Crystal; Functional; Remark; Result
β-Al0.25In0.25Ga1.5O3/β-AlGaO3 heterostructure on β-Al1.25In0.5Ga0.25O3(−201); an ML model of a dielectric-dependent hybrid with spin–orbit coupling; this method failed a lab check; valence-band offset (β-Al0.25In0.25Ga1.5O3 minus β-AlGaO3) 0.26 eV
PbHfO3/Ag0.5Na0.5TaO3 heterostructure on LSAT(001); an ML model of a dielectric-dependent hybrid with spin–orbit coupling; this method failed a lab check; valence-band offset (PbHfO3 minus Na0.5Ag0.5TaO3) 0.39 eV
La0.5Bi0.5Al0.5Lu0.5O3/LaScO3 heterostructure on SrTiO3(001); an ML model of a dielectric-dependent hybrid with spin–orbit coupling; this method failed a lab check; valence-band offset (La0.5Bi0.5Al0.5Lu0.5O3 minus LaScO3) 0.68 eV
KSbO3/Pb0.5Ba0.5SnO3 heterostructure on SrZrO3(001); an ML model of a dielectric-dependent hybrid with spin–orbit coupling; this method failed a lab check; valence-band offset (KSbO3 minus Ba0.5Pb0.5SnO3) -0.09 eV
SrHf0.75Ti0.25O3/BaZr0.5Sn0.5O3 on Sr0.5Pb0.5Zr0.5Sn0.5O3(001); an ML model of a dielectric-dependent hybrid with spin–orbit coupling; this method failed a lab check; valence-band offset (SrHf0.75Ti0.25O3 minus BaZr0.5Sn0.5O3) 0.28 eV
KTaO3/LaScO3 on KTa0.75Nb0.25O3(001); an ML model of a dielectric-dependent hybrid with spin–orbit coupling; this method failed a lab check; valence-band offset (KTaO3 minus LaScO3) -0.12 eV
β-Al1.5In0.25Ga0.25O3/β-AlGa0.75In0.25O3 heterostructure on β-AlGaO3(−201); an ML model of a dielectric-dependent hybrid with spin–orbit coupling; this method failed a lab check; valence-band offset (β-Al1.5In0.25Ga0.25O3 minus β-AlIn0.25Ga0.75O3) -0.13 eV
BaTiO3/Bi0.5La0.5InO3 heterostructure on SrSnO3(001); an ML model of a dielectric-dependent hybrid with spin–orbit coupling; this method failed a lab check; valence-band offset (BaTiO3 minus La0.5Bi0.5InO3) -0.48 eV
KNb0.75Ta0.25O3/CaHfO3 heterostructure on KNbO3(001); an ML model of a dielectric-dependent hybrid with spin–orbit coupling; this method failed a lab check; valence-band offset (KTa0.25Nb0.75O3 minus CaHfO3) 0.39 eV
β-Ga1.5Al0.5O3/β-Al0.5In0.25Ga1.25O3 heterostructure on β-Al1.5In0.5O3(001); an ML model of a dielectric-dependent hybrid with spin–orbit coupling; this method failed a lab check; valence-band offset (β-Al0.5Ga1.5O3 minus β-Al0.5In0.25Ga1.25O3) -0.03 eV
β-Ga1.25Al0.75O3/β-Ga0.5Al1.5O3 heterostructure on β-Al0.5Ga1.5O3(010); an ML model of a dielectric-dependent hybrid with spin–orbit coupling; this method failed a lab check; valence-band offset (β-Al0.75Ga1.25O3 minus β-Al1.5Ga0.5O3) 0.15 eV
BaGe0.5Hf0.5O3/KNbO3 heterostructure on CaTiO3(001); an ML model of a dielectric-dependent hybrid with spin–orbit coupling; this method failed a lab check; valence-band offset (BaHf0.5Ge0.5O3 minus KNbO3) -0.08 eV
LaScO3/LaY0.25Sc0.75O3 heterostructure on KTa0.75Nb0.25O3(001); an ML model of a dielectric-dependent hybrid with spin–orbit coupling; this method failed a lab check; valence-band offset (LaScO3 minus LaSc0.75Y0.25O3) -0.03 eV
SrZrO3/Ca0.5Pb0.5SnO3 on SrHf0.75Ti0.25O3(001); an ML model of a dielectric-dependent hybrid with spin–orbit coupling; this method failed a lab check; valence-band offset (SrZrO3 minus Ca0.5Pb0.5SnO3) -1.20 eV
NaTaO3/PbSnO3 heterostructure on SrZrO3(001); an ML model of a dielectric-dependent hybrid with spin–orbit coupling; this method failed a lab check; valence-band offset (NaTaO3 minus PbSnO3) -0.40 eV
SrTi0.5Hf0.5O3/CaSnO3 heterostructure on SrHf0.5Ti0.5O3(001); an ML model of a dielectric-dependent hybrid with spin–orbit coupling; this method failed a lab check; valence-band offset (SrHf0.5Ti0.5O3 minus CaSnO3) 0.57 eV